ML estimates for materials that may not exist

- tetragonal NaLa3Ni3Sb7 [#129]: ML-r²SCAN resistivity times mean free path 21.4 ×10⁻¹⁶ Ω m²
- cubic Y6Sn5Zn [#225]: ML-r²SCAN resistivity times mean free path 38.6 ×10⁻¹⁶ Ω m²